At the ML-HSE06 with spin-orbit coupling level, CuTeCl (P4_122) shows a predicted energy band gap of 1.36 eV.
At the ML-hybrid DFT (HSE06) level, MgCs2P2S6 (P2_1/c) shows a predicted energy band gap of 4.08 eV.
At the ML-hybrid DFT (HSE06) level, F11H9Ge3 (P-1) shows a predicted energy band gap of 6.44 eV.
At the ML-hybrid DFT (HSE06) level, Hg2CuBS4 (I-4) shows a predicted energy band gap of 1.28 eV.
According to ML-evGW0, MoS2F2 (R3c) has a predicted energy band gap of 3.81 eV.
According to ML-HSE06+D3, AlTlAgNaTe4 (I-4) has a predicted energy band gap of 1.12 eV.
At the ML-DD-RSH-CAM with spin-orbit coupling level, Cs2CdBr2F2 (I4/mmm) shows a predicted energy band gap of 6.63 eV.
According to ML-hybrid DFT (HSE06), Na3BeF5 (P-43m) has a predicted energy band gap of 8.60 eV.
At the ML-hybrid DFT (HSE06) level, Hg3Zn3Lu2As5H3O23 (P2_1/c) shows a predicted energy band gap of 3.67 eV.
At the ML-G0W0 with spin-orbit coupling level, Ca4Zr2TiPbO12 (P-1) shows a predicted energy band gap of 4.27 eV.
According to ML-hybrid DFT (HSE06), Tb2GeO5 (P2_1/c) (remark: 4f levels left out) has a predicted energy band gap of 5.63 eV.
At the ML-hybrid DFT (HSE06) level, Li3Y(ScO3)2 (P21/c) shows a predicted energy band gap of 5.83 eV.